A fitted model's guesses for materials that may not exist:

[ML-r²SCAN] Ce₂ScAu₆ (C2/m): maximum Drude plasma frequency = 3.20 eV
[ML-r²SCAN] La₆GaAl (I4/mmm): maximum Drude plasma frequency = 3.28 eV
[ML-r²SCAN] Pr2Zr2Zn2Si5Ni (P1): maximum Drude plasma frequency = 2.65 eV
[ML-r²SCAN] InMoC₂ (R-3m): maximum Drude plasma frequency = 5.47 eV